Surrogate-model predictions

We ran ML-estimated r2SCAN+rVV10 on a CoSn(20$\bar{2}$1)/Nb$_3$Al$_2$C(100) stack and found that its work of interfacial separation is 3.2 J/m2.
When a Bi(0001)/TlErS$_2$(0001) stack is calculated with ML-estimated r2SCAN+rVV10 (remark: this method failed a lab check: work of separation), the work of interfacial separation is 0.2 J/m2.
When a TmTl(100)/Pd$_3$B(001) stack is calculated with ML-estimated r2SCAN+rVV10, the work of interfacial separation is 3.6 J/m2.
We ran ML-estimated r2SCAN+rVV10 on a LaCu$_2$(10$\bar{1}$1)/BaNbO$_3$(110) stack and found that its work of interfacial separation is 1.4 J/m2.
We ran ML-estimated r2SCAN+rVV10 on an In(110)/Ir$_3$Si(001) stack and found that its work of interfacial separation is 3.3 J/m2.
We ran ML-estimated r2SCAN+rVV10 on a TbZn(110)/TiSi$_2$(111) (Fddd) stack and found that its work of interfacial separation is 2.4 J/m2.
We ran ML-estimated r2SCAN+rVV10 on α-cristobalite-structured SiO$_2$(001) with a V(110) overlayer (remark: this method failed a lab check: a work of adhesion's change between two substrates) and found that its work of separation (WoS) is 3.2 J/m2.
When R-3m RbSmSe2(10-14) on F-43m TiPtGe(110) is calculated with ML-estimated r2SCAN+rVV10, the work of interfacial separation is 1.2 J/m2.
When a CaTi$_2$O$_4$(021)/MnGa(001) stack is calculated with ML-estimated r2SCAN+rVV10, the work of interfacial separation is 2.9 J/m2.
We ran ML-estimated r2SCAN+rVV10 on P63/mmc Hf3Al3C5(0001) on Fm-3m LiH(100) (remark: this method failed a lab check: work of separation) and found that its work of interfacial separation is 1 J/m2.
When a TiC(100)/Ta(100) stack is calculated with ML-estimated r2SCAN+rVV10, the work of interfacial separation is 4 J/m2.
When LaScO$_3$(001) with a TiAl(101) overlayer is calculated with ML-estimated r2SCAN+rVV10 (remark: this method failed a lab check: a work of adhesion's change between two substrates), the work of separation (WoS) is 1.7 J/m2.